Surrogate-model predictions

Calculations on a TaMoN(001)/titanium monoxide (20-1) stack with surrogate r²SCAN+rVV10 yield a work of separation of 2.8 J/m². With surrogate r²SCAN+rVV10, we obtain for a rubidium sulfide (110)/tricalcium tungstate (010) stack a work of separation of 1.2 J/m². Calculations on a barium magnesium fluoride (010)/barium zincate (10-12) stack with surrogate r²SCAN+rVV10 yield a work of separation of 0.9 J/m². With surrogate r²SCAN+rVV10, we obtain for a hexagonal cobalt(0001)/Hf₂N₂S(01-11) stack (remark: this method failed a lab check: work of separation) a work of separation of 2.1 J/m². With surrogate r²SCAN+rVV10, we obtain for a zirconium silicon sulfide (001)/monoclinic hafnium oxide (10-1) stack (remark: this method failed a lab check: work of separation) a work of separation of 0.7 J/m². With surrogate r²SCAN+rVV10, we obtain for P63mc PbI2(0001) on Pm-3m ScF3(110) a work of separation of 0.2 J/m². Calculations on a thorium monotelluride (111)/ditantalum nitride (10-10) stack with surrogate r²SCAN+rVV10 yield a work of separation of 3 J/m². With surrogate r²SCAN+rVV10, we obtain for a pentatitanium trisilicide (10-10)/hafnium(10-10) stack a work of separation of 3.8 J/m².